Provenance: each value below was estimated by a machine-learned model emulating the named method, and none was calculated or measured. Some random noise has been added.

Evaluating the segregation energy for Sc0.9Al0.1O1.5 on Si(100) with Pt at an interstitial site at the interface (remark: an idealized interface; a learned potential made the glass) with ML-r²SCAN gives -0.53 eV.
Q: What is the ML-HSE06 binding energy (positive if they attract) (between neutral defects) for the Nb–In complex (Nb(i)–In(Ge)) in diamond-cubic germanium (Fd-3m)? A: 1.3 eV.
System: a vacancy decorated with one As and three N on adjacent substitutional sites in diamond cubic silicon (remark: all defects neutral); functional: ML-HSE06; total binding energy: 9.6 eV.
ML-r²SCAN segregation energy (best interface site versus semiconductor bulk, negative values favour pile-up) for a single Na interstitial in the interfacial region of Ti5Sn3/Si(100) (remark: an idealized interface): about -1.3 eV.
Checked the ML-HSE06 binding energy (positive if they attract) (between neutral defects) for a Cu–Y defect pair (Cu<sub>Si</sub>–Y<sub>Si</sub>) in diamond cubic Si (Fd-3m) and got about 2.23 eV.
When the molybdenum-arsenic pair (Mo$_{\mathrm{Ti}}$–As$_{\mathrm{O}}$) in anatase TiO$_{2}$ is treated with ML-HSE06, the complex binding energy for neutral pair from neutral constituents (> 0 is attractive) is 0.4 eV.
For reference, the ML-HSE06 defect binding energy (pair and separate parts all uncharged, positive means bound) for the S adatom as a nearest neighbour of an adsorbed Cr atom in MoS2 monolayer is about 3.24 eV.
Q: What is the ML-HSE06 neutral-interstitial binding energy for α-Ge containing one Ru atom in an interstitial position attached to a vacancy whose nearest neighbours include four Si? A: 5.0 eV.
If you need the interface segregation energy (referenced to the dopant inside the semiconductor, negative if the best interface site attracts it) for interstitial S at the Hf5Ga3/SiGe(110) interface (remark: an idealized interface), ML-r²SCAN gives -2.02 eV.
Question: For S on Si's site next to Te on Si's site in diamond cubic Si (Fd-3m), what is the Eb for neutral pair from neutral constituents (positive means attraction) in ML-HSE06? Answer: 2.5 eV.
ML-r²SCAN puts the interface segregation energy (referenced to the dopant inside the semiconductor, negative if the best interface site attracts it) for the Nb_i defect placed at the HfSi2 (C49)-on-SiGe(100) interface (remark: an idealized interface) at -2.4 eV.
For a complex of one vacancy and two Sn and one Al on adjoining lattice sites in diamond cubic elemental silicon, we find the ML-HSE06 cluster binding energy (isolated neutral vacancy and dopants minus the neutral cluster) to be 2.9 eV.
Note on an extra Hf atom between lattice sites at the plane of contact between Rh (fcc) and SiGe(100) (remark: an idealized interface): dopant segregation energy with ML-r²SCAN is -4.33 eV.
